ML-HSE06 with spin–orbit coupling predicts that the Al₀.₂₅Ga₀.₇₅As₀.₈₁₂₅Sb₀.₁₈₇₅/In₀.₁₂₅Al₀.₈₇₅As interface (substrate: InP(001)) (remark: this method failed a lab check) has an electron barrier from the first layer into the second layer of 0.23 eV.
ML-HSE06 with spin–orbit coupling predicts that the AlAs₀.₀₆₂₅P₀.₆₈₇₅Sb₀.₂₅/Al₀.₇₅Ga₀.₂₅As interface (substrate: Si₀.₇₅Ge₀.₂₅(110)) (remark: this method failed a lab check) has an electron barrier from the first layer into the second layer of 0.29 eV.
ML-HSE06 with spin–orbit coupling gives the Ge₀.₈₇₅Sn₀.₁₂₅/Si₀.₇₅Ge₀.₂₅ interface (substrate: Si(001)) (remark: this method failed a lab check) an electron barrier from the first layer into the second layer of -0.17 eV.
ML-HSE06 with spin–orbit coupling predicts that the Ge₀.₉₆₈₇₅Sn₀.₀₃₁₂₅/Si interface (substrate: Si(001)) (remark: this method failed a lab check) has an electron barrier from the first layer into the second layer of -0.38 eV.
ML-HSE06 with spin–orbit coupling predicts that In0.25Al0.1875Ga0.5625As/In0.1875Ga0.8125As on GaAs(001) (remark: this method failed a lab check) has an electron barrier from the first layer into the second layer of -0.17 eV.
ML-HSE06 with spin–orbit coupling gives the AlP₀.₀₆₂₅Sb₀.₉₃₇₅/In₀.₂₅Al₀.₇₅As₀.₈₇₅Sb₀.₁₂₅ interface (substrate: GaSb(001)) (remark: this method failed a lab check) an electron barrier from the first layer into the second layer of -0.48 eV.
ML-HSE06 with spin–orbit coupling gives the InP₀.₅₆₂₅Sb₀.₄₃₇₅/AlAs₀.₇₅Sb₀.₂₅ interface (substrate: InAs(001)) (remark: this method failed a lab check) an electron barrier from the first layer into the second layer of 0.40 eV.
ML-HSE06 with spin–orbit coupling gives the In₀.₅Al₀.₅As/In₀.₄₃₇₅Al₀.₅₆₂₅As interface (substrate: In₀.₈₁₂₅Ga₀.₁₈₇₅P(001)) (remark: this method failed a lab check) an electron barrier from the first layer into the second layer of 0.09 eV.